| compound | symmetry | functional | remark | highest zone-center phonon [cm-1] |
|---|---|---|---|---|
| orthorhombic KLaZrSnF12 | No. 62 | ML-r²SCAN | without LO-TO splitting | 627 |
| trigonal Sr3Zn5In3AsO15 | No. 149 | ML-r²SCAN | without LO-TO splitting | 681 |
| rhombohedral SiCr2O7 | No. 166 | ML-r²SCAN | without LO-TO splitting | 1055 |
| monoclinic mercury uranium oxide (Hg3U2O9) | No. 11 | ML-HSE06 | without LO-TO splitting | 846 |
| orthorhombic KNaSiF6 | No. 33 | ML-r²SCAN | without LO-TO splitting | 782 |
| orthorhombic manganese platinum oxide (Mn2PtO6) | No. 18 | ML-r²SCAN+U | without LO-TO splitting | 744 |
| Na9Be3B10O21(BO3) | R3 | ML-r²SCAN | without LO-TO splitting | 1487 |
| rhombohedral Y2Al2Sb2O9 | No. 160 | ML-r²SCAN | without LO-TO splitting | 830 |
| orthorhombic sodium gallium sulfide (NaGaS2) | No. 33 | ML-r²SCAN+rVV10 | without LO-TO splitting | 376 |
| Ca2NiRu4O10F2 | P-1 | ML-r²SCAN+U | without LO-TO splitting | 702 |
| rhombohedral indium gallium selenide (InGaSe3) | No. 160 | ML-r²SCAN+rVV10 | without LO-TO splitting | 269 |
| EuMn3Cl8 | R-3m | ML-r²SCAN+U+rVV10 | without LO-TO splitting | 269 |
| orthorhombic C11H11IN4O | No. 25 | ML-r²SCAN+rVV10 | without LO-TO splitting | 3344 |
| rhombohedral strontium indium rhodium oxide (Sr2InRh3O8) | No. 160 | ML-r²SCAN | without LO-TO splitting | 614 |
| Fr2SnBr6 | Fm-3m | ML-r²SCAN+rVV10 | without LO-TO splitting | 204 |
| monoclinic CaPd2Sn2 intermetallic | No. 11 | ML-r²SCAN | without LO-TO splitting | 199 |
| Cu2MgIn2S5 | Cm | ML-r²SCAN | without LO-TO splitting | 373 |
| triclinic NbZn3SeS6 | No. 1 | ML-r²SCAN | without LO-TO splitting | 412 |
| tetragonal Rb5S4F | No. 140 | ML-r²SCAN | without LO-TO splitting | 495 |
| orthorhombic aluminum chromium ruthenium oxide (AlCr2RuO8) | No. 65 | ML-r²SCAN | without LO-TO splitting | 766 |
| tetragonal calcium silver germanide (CaAg2Ge2) | No. 139 | ML-r²SCAN | without LO-TO splitting | 258 |
| orthorhombic calcium nickel tin oxide (Ca3Ni3SnO8) | No. 42 | ML-r²SCAN+U | without LO-TO splitting | 601 |
| AgGdMo2O8 | I-4 | ML-r²SCAN | without LO-TO splitting | 888 |
| orthorhombic Rb2K2ZrPo4 | No. 19 | ML-r²SCAN+rVV10 | without LO-TO splitting | 206 |
| SrBaMgSbP | Cmc21 | ML-r²SCAN+rVV10 | without LO-TO splitting | 290 |
| tetragonal AgCo4Ga5 intermetallic | No. 123 | ML-r²SCAN | without LO-TO splitting | 271 |
| hexagonal vanadium molybdenum selenide (VMo3Se8) | No. 187 | ML-r²SCAN+rVV10 | without LO-TO splitting | 374 |
| trigonal aluminum bismuth molybdenum oxide (Al2Bi4MoO12) | No. 165 | ML-r²SCAN | without LO-TO splitting | 821 |
| Sr2DyNbO6 | P21/c | ML-r²SCAN+rVV10 | without LO-TO splitting | 791 |
| orthorhombic lanthanum aluminum bismuth oxide (La3Al2Bi3O12) | No. 36 | ML-r²SCAN | without LO-TO splitting | 793 |
| orthorhombic potassium copper oxide (KCuO2) | No. 62 | ML-r²SCAN+U+rVV10 | without LO-TO splitting | 732 |
| Sr2Bi2S2Se3 | C2/m | ML-r²SCAN | without LO-TO splitting | 258 |